Learned estimates of DFT results for known or invented materials (not simulated directly):

compound; symmetry; method; result
(001) orthorhombic Tl3TaO4 surface; Imm2; ML-DFT-r2SCAN; ionization energy 5.43 eV
tetragonal UPd9Sn2; P4/mmm; ML-DFT-r2SCAN; predicted band gap 0.00 eV